Q: What does ML-r2SCAN give for the Sc-Pd-Bi-Sn compound Sc₃Pd₃Bi₂Sn (Amm2)?
A: The universal anisotropy index is 0.27.

Task: estimate the ML-r2SCAN result for the Zr-Ti-Zn-Ir compound ZrTiZn₂Ir₁₂ (P4/mmm).
Answer: resistivity times mean free path along best axis 8 ×10⁻¹⁶ Ω m²